formula; space group; method; remark; result
monoclinic Sn2GeRuS4; Cc; ML-DFT-HSE06; -; estimated energy band gap 1.7 eV
monoclinic Na3LiTa2As2O12; P21; ML-r²SCAN+rVV10; -; incompressibility 103 GPa
orthorhombic GeRu3Ga2; Cmmm; ML-DFT-r2SCAN; -; shear elastic modulus 101 GPa
tetragonal RbCdBrCl2; P4/mbm; ML-DFT-r2SCAN; -; electronic dielectric permittivity εel (r2SCAN meta-GGA) 3.3
melt-quenched amorphous Ti-B-Ca-O-N (cation ratio Ti:B:Ca = 85:8:7, N/(N+O) = 0.71); -; ML-r²SCAN+rVV10; a learned potential made the glass; energy of formation -2.0 eV per atom
orthorhombic HgY2Te4 (1 0 1) surface; Pnma; ML-r²SCAN+rVV10; -; ionization potential (IP) 5.2 eV
amorphous As47La35Nb10Sr8 oxide; -; ML-r²SCAN+rVV10; a learned potential made the glass; energy of formation -2.7 eV per atom
hexagonal CsCdBr3; P63/mmc; ML-DFT-HSE06; -; estimated energy band gap 4.1 eV
melt-quenched amorphous Si–As–Se (5 at.% Si, 15 at.% As and 80 at.% Se); -; ML-r²SCAN+D3; a learned potential made the glass; ΔEf 0.0 eV per atom
Cd(0001) in contact with rhombohedral perovskite-type LaAlO3(10−14); -; ML-r²SCAN+rVV10; this method failed a lab check; ideal work of separation 0.6 J/m2
V2Ga5/InGaAs2(001) Schottky contact; -; ML-DFT-r2SCAN; -; interfacial energy 1.0 J/m2
amorphous Se33Ag15Te52; -; ML-r²SCAN with HSE06's shift; "a learned potential made the glass; this method failed a lab check"; estimated Tauc gap 0.4 eV